Hf3Si (space group I4/mmm)
functional: ML-DFT-r2SCAN
width of the hyperbolic region: 0.000 eV

NiCuZnW (space group P3m1)
functional: ML-DFT-r2SCAN
interband part of Im ε(ω) at a photon energy of 1.25 eV: 28.8